Estimates, from a fitted model

For each compound: ML-estimated direct energy gap [eV]; ML-estimated thermal conductivity [W/(m K)]
ZrRhS₃ (#62) = 1.05 4.5
In0.6566Ho0.0134O2 = 3.61 3.8
MoRe0.001S1.999 (P63/mmc) = 1.87 90
scandium thiophosphate (ScPS₄) = 2.75 3.3
SrNiS₂ = 0.84 2.1
GeS₀.₄₃Se₀.₅₇ = 1.34 1.4
PdSi₃As₃ = 1.30 5.1
Ho₃Ga₃Ge₂Te₄O₂₁ = 5.02 1.5